Machine-learning estimates, not calculations

A complex of a single Ga interstitial and the Li_Ga substitutional defect at nearest-neighbour separation in beta-Ga2O3 (C2/m) was studied in ML-predicted HSE06, where its binding energy evaluated at the host's own trapped hole's level equals 1.38 eV.
Within surrogate HSE06, O at an interstitial site directly beside the Ga-on-Zr substitution in monoclinic ZrO2 (P21/c) is found to have a fixed-charge binding energy (q = +1) of 1.36 eV.
Within estimated HSE06, the Pd_Ge-Cu_i pair in zinc-blende SiGe (an ordered alloy) is found to have an association energy for Pd_Ge(-1) + Cu_i(+1) → Pd_Ge–Cu_i(0) of 0.81 eV.
Within surrogate HSE06, La occupying one Hf site and Ag on the Si sublattice side by side in hafnon (HfSiO4) is found to have an energy released by the reaction Ag_Si(0) + La_Hf(-1) → Ag_Si–La_Hf(-1) of 0.34 eV.
The nearest-neighbour configuration of an interstitial O atom and In substituting for Y in cubic Y2O3 (Ia-3) was studied in ML-estimated HSE06, where its E_B (neutral) equals 0.13 eV.
Within ML-estimated HSE06, B on Zn's site next to interstitial Zn in wurtzite ZnO is found to have a pair binding energy (B_Zn(+1) + Zn_i(+2) → B_Zn–Zn_i(+3)) of -0.15 eV.
An extra K atom between lattice sites immediately neighbouring one Si atom in an interstitial position in alpha-quartz SiO2 (P3221) was studied in estimated HSE06, where its binding energy (positive if they attract) (between neutral defects) equals 3.24 eV.
A missing Ge atom paired with an extra, interstitial K atom in diamond-cubic Ge (Fd-3m) was studied in ML-HSE06, where its neutral-state association energy equals 1.51 eV.
The nearest-neighbour configuration of a single Al atom replacing Hf and As on the O sublattice in baddeleyite-type HfO2 was studied in estimated HSE06, where its energy lowering upon pairing, Al_Hf(-1) + As_O(+1) → Al_Hf–As_O(0) equals 1.75 eV.
One Fe atom in an interstitial position paired with K on the Sn sublattice at nearest-neighbour distance in litharge-type SnO was studied in surrogate HSE06, where its binding energy (positive if they attract) (between neutral defects) equals 1.18 eV.
Na on the Al site next to a Li_i interstitial in wurtzite AlN was studied in ML-HSE06, where its binding energy of the pair in charge state -1 equals 1.68 eV.
The H_i defect paired with a single Cu atom replacing Ga at nearest-neighbour distance in wurtzite GaN (P63mc) was studied in ML-HSE06, where its binding energy (positive if they attract) (Cu_Ga(-2) + H_i(+1) → Cu_Ga–H_i(-1)) equals 2.21 eV.
W substituting for Ge beside O on the Ge site in argutite (GeO2) was studied in ML-estimated HSE06, where its pair binding energy at total charge +4 equals -0.58 eV.
The Be_Ga-Ti_Ga complex in zinc-blende GaAs was studied in surrogate HSE06, where its binding energy of the complex formed via Be_Ga(-1) + Ti_Ga(0) → Be_Ga–Ti_Ga(-1) equals 0.02 eV.
Substitutional gallium on the arsenic sublattice paired with oxygen on the arsenic site in In0.5Ga0.5As, with In and Ga in alternate (001) planes (the real alloy is mostly random) was studied in ML-HSE06, where its defect-pair binding energy for Ga_As(-1) + O_As(+1) → Ga_As–O_As(0) equals 0.56 eV.
F on O's site next to Se on O's site in Hf0.5Zr0.5O2 in hafnia's polar orthorhombic form, with Hf and Zr in alternate (001) planes was studied in ML-HSE06, where its neutral binding energy equals 0.31 eV.
Within ML-HSE06, a complex of a Cl interstitial and a K atom at an interstitial site in α-Al2O3 is found to have a complex binding energy, Cl_i(+2) + K_i(+1) → Cl_i–K_i(+3) of -0.36 eV.
Within surrogate HSE06, the Mg_Si-Sn_Si pair in silicon is found to have a binding energy, neutral complex from neutral partners of 0.61 eV.
Within ML-predicted HSE06, the As_N-Nb_Si pair in beta-Si3N4 is found to have a binding energy (attraction positive) for As_N(+1) + Nb_Si(+1) → As_N–Nb_Si(+2) of -0.11 eV.
Within ML-estimated HSE06, the Be-on-Cu substitution paired with Cl occupying one O site at nearest-neighbour distance in cuprite Cu2O is found to have a complex binding energy for total charge 0 of 1.26 eV.
Li at a Ga site paired with Zn in place of one Ga atom in zinc-blende GaP (F-43m) was studied in ML-HSE06, where its reaction energy gain for Li_Ga(-2) + Zn_Ga(-1) → Li_Ga–Zn_Ga(-3) equals -0.72 eV.
Within ML-HSE06, Mg substituting for Sn with one Mg atom in place of a host Sn atom as its nearest neighbour in rutile SnO2 is found to have a pair binding energy at total charge -2 of 0.88 eV.
Within estimated HSE06, a V_C vacancy paired with a Li_i interstitial in diamond is found to have a neutral complex dissociation energy of 7.14 eV.
A nearest-neighbor pair of indium on the boron site and a B_N substitution in bulk hexagonal BN was studied in ML-predicted HSE06, where its binding energy (positive if they attract) (B_N(-1) + In_B(0) → B_N–In_B(-1)) equals 1.23 eV.
A single In vacancy adjacent to substitutional O on the P site in cubic InP (F-43m) was studied in surrogate HSE06, where its binding energy for O_P(+1) + v_In(-2) → O_P–v_In(-1) equals 1.75 eV.
The Al-on-Si substitution with an interstitial Cr atom as its nearest neighbour in 3C-SiC was studied in ML-predicted HSE06, where its binding energy in the neutral charge state equals 2.72 eV.
Substitutional Li on the Zr sublattice paired with N replacing an O atom in zircon-type ZrSiO4 was studied in estimated HSE06, where its fixed-charge binding energy (q = -4) equals -1.45 eV.
Within ML-predicted HSE06, Nb on Mo's site next to Si on S's site in 2H-MoS2 (P63/mmc) is found to have a charge-conserving binding energy for Nb_Mo(-1) + Si_S(-1) → Nb_Mo–Si_S(-2) of -0.66 eV.
Within estimated HSE06, the Ag_Cd-Ti_Cd pair in sphalerite-type CdTe is found to have a binding energy of the +1 complex of 0.57 eV.
Within surrogate HSE06, a vacancy of Ce next to a vacancy of O in ceria (CeO2) (Fm-3m) is found to have a binding energy of the pair in charge state +2 of 0.8 eV.
Within estimated HSE06, the Hf_Sc-C_i pair in bixbyite Sc2O3 is found to have a binding energy (positive if they attract) (Hf_Sc(+1) + C_i(+4) → Hf_Sc–C_i(+5)) of -1.04 eV.
Within ML-estimated HSE06, Nb on the Zn site paired with a P_Se substitution in zinc-blende ZnSe is found to have a charge-neutral pair binding energy of 2.48 eV.